A fitted model's guesses (not calculations).

amorphous Ti57B43 oxide by ML-r²SCAN with HSE06's shift (remark: a learned potential made the glass; this method failed a lab check) -> estimated Tauc gap 4.18 eV